All values below are estimates from a machine-learned model of what the named method would give, not calculations or measurements. Some random noise has been added.

Within the ML-predicted DFT-HSE06 approximation, the E<sub>bind</sub> for neutral defects (energy released on pairing) for a vacancy of Hf next to N on O's site in HfO2 (Pca21) takes the value 2.26 eV.
For the Al_i-Pd_Ge complex in zinc blende Si0.5Ge0.5 (ordered alloy structure), the ML-predicted DFT-HSE06 binding energy of the complex (neutral pair from neutral constituents, energy cost of separating the pair) is about 2.1 eV.
Q: What is the ML-predicted DFT-HSE06 complex binding energy for neutral defects (energy released on pairing) for the complex formed by phosphorus at the oxygen position and germanium at the indium position in IGZO (P2/m, an ordered alloy)? A: 1.40 eV.
The ML-predicted DFT-r2SCAN number for the relaxed separation energy per unit area of an overlayer of Pt (001) on antifluorite-structured Li2O (110) with Cl at 3.4 atoms per nm² at the buried interface (remark: not checked against measurements) is about 0.2 J m⁻².
When NbN on Si (001) with the Fe interstitial at the interface (remark: an idealized interface) is treated with ML-predicted DFT-r2SCAN, the interfacial segregation energy is -1.84 eV.
